Machine-learning estimates, not calculations

crystal; functional; remark; W_sep [J/m²]
Pnma SrSnO3(010) on P42/nmc Zn3P2(001); ML-r2SCAN+rVV10; -; 1.2
IrO2(110)/P(010); ML-r2SCAN+rVV10; this method failed a lab check: work of separation; 1.4
I4/mmm VNi3(112) on Pm-3m ScRh3(110); ML-r2SCAN+rVV10; -; 4.5
SrCaGe(001)/cubic CdS(111)A; ML-r2SCAN+rVV10; -; 1.4
TiAl(101)/SmRh(110); ML-r2SCAN+rVV10; -; 3
MgPSe3(0001)/ScAl3C3(0001); ML-r2SCAN+rVV10; -; 1.3
rhombohedral Al2O3(0001)/Nb2O5(100); ML-r2SCAN+rVV10; -; 1.1
TbZn(111)/NdB6(111); ML-r2SCAN+rVV10; -; 2.3
cubic La(100)/Sr2TiO4(001); ML-r2SCAN+rVV10; this method failed a lab check: work of separation; 1.6
Y(0001) on KCl(001) (rock salt structure); ML-r2SCAN+rVV10; this method failed a lab check: a work of adhesion's change between two substrates; 0.5
Ir(111)/Pt3Si(11-1); ML-r2SCAN+rVV10; -; 4.4
TiAl(001)/Ni2Si(101); ML-r2SCAN+rVV10; -; 4.6
I41/amd WB(001) on Pm-3m ZrIr3(100); ML-r2SCAN+rVV10; -; 5.4
PdF4(100)/MgB9N(0001); ML-r2SCAN+rVV10; -; 5.7
Fm-3m ScS(100) on Fd-3m LuRh2(111); ML-r2SCAN+rVV10; -; 2.5
Ccce AuSn4(110) on Im-3m Mo(100); ML-r2SCAN+rVV10; -; 3.5
ZrTe(10-10)/LaCuOS(001); ML-r2SCAN+rVV10; this method failed a lab check: work of separation; 1.1
YbSi2(11-20)/Na(110); ML-r2SCAN+rVV10; -; 0.9
PrPt2(100)/GaAs(100); ML-r2SCAN+rVV10; this method failed a lab check: work of separation; 2.8
Li(100)/MnTe(10-10); ML-r2SCAN+rVV10; this method failed a lab check: work of separation; 1.4
Zr3Te(110)/HfRu(110); ML-r2SCAN+rVV10; -; 3.7
GdAlO3(001)/GaP(110); ML-r2SCAN+rVV10; -; 1.6
Al(110)/CaP(10-10); ML-r2SCAN+rVV10; this method failed a lab check: work of separation; 1.7
MgPd(111)/BaF2(111); ML-r2SCAN+rVV10; this method failed a lab check: work of separation; 1.1
Al(001) bonded to Na2O(111); ML-r2SCAN+rVV10; this method failed a lab check: a work of adhesion's change between two substrates; 0.4
rhombohedral LaAlO3(01-12)/Y3TaO7(010); ML-r2SCAN+rVV10; -; 2.6
TmOI(001)/HgI2(001); ML-r2SCAN+rVV10; -; 0.2
Au(100)/LiPd(0001); ML-r2SCAN+rVV10; -; 2.9
TiGe2(111)/Ca2SiO4(100); ML-r2SCAN+rVV10; this method failed a lab check: work of separation; 0.6
Fm-3m ScAs(100) on R-3m Ti5Al2C3(0001); ML-r2SCAN+rVV10; -; 3.2
Cu(001) bonded to B-terminated YB2(0001); ML-r2SCAN+rVV10; this method has passed no lab check, and failed one on pairs that react; 4.5
LiTl(110)/Cu3Al(100); ML-r2SCAN+rVV10; -; 1.8